{"formula": "CsBiS2", "sg": "P2_1/c", "case": "temperature: 300 K", "xc": "ML-r2SCAN+rVV10", "isotopically pure lattice thermal conductivity [W/(m K)]": 0.48}
{"formula": "K4NaV5SnBr18", "sg": "F222", "case": "temperature: 300 K", "xc": "ML-r2SCAN+U+rVV10", "isotopically pure lattice thermal conductivity [W/(m K)]": 0.40}